A machine-learned model estimated all of the following values to approximate the stated functional; they are not calculations or measurements. Some random noise has been added.

Q: What is the estimated r²SCAN segregation energy (dopant energy at the best interface site minus that inside the semiconductor) for a single Mg atom replacing Si at the plane of contact between potassium and SiGe(110) (remark: an idealized interface)? A: -1.9 eV.
Entry for Li_Ti–N_O in anatase titanium dioxide (I41/amd, #141): estimated HSE06 binding energy (positive if they attract) (between neutral defects) = 0.5 eV.
Estimated binding energy for neutral pair from neutral constituents (positive means attraction) for interstitial Fe next to interstitial Mn in tetragonal SrTiO3 (I4/mcm) (estimated HSE06): 1.3 eV.
Property: segregation energy per dopant atom; system: an interface between Mo₈P₅ and germanium(001) containing interstitial C (remark: an idealized interface); estimated r²SCAN value: -2.9 eV.
Using estimated HSE06, we find that the pairing energy (neutral defects, isolated defects minus complex) for a tungsten interstitial defect paired with a substitutional rhenium impurity at the indium site in monoclinic indium gallium zinc oxide (P2/m, ordered mixed crystal) is 2.37 eV.
Within estimated r²SCAN, the interfacial dopant segregation energy for the Sn_Si substitutional defect at an interface site in the nickel monosilicide (MnP type)/SiGe(001) stack (remark: an idealized interface) comes to -0.4 eV.
